| formula | space group | theory | absorptive part of the interband relative permittivity at 3 eV |
|---|---|---|---|
| HfGa4Zn | F-43m | ML-r²SCAN | 21.7 |
| LiMn2Sn2 | P-4n2 | ML-r²SCAN | 13.1 |
| Zr2Ir12Ge7 | P-3, No. 147 | ML-r²SCAN | 18.0 |
| Rh12Ge | Im-3, No. 204 | ML-r²SCAN | 15.6 |
| SrMgGa2Al | I-4m2, No. 119 | ML-r²SCAN | 17.6 |
| Y5Ti35Fe8Ru32 | Pmm2, No. 25 | ML-r²SCAN | 26.0 |
| LuPdGa | Pmmn, No. 59 | ML-r²SCAN | 8.5 |
| VPd2Au5 | Pbam | ML-r²SCAN | 12.5 |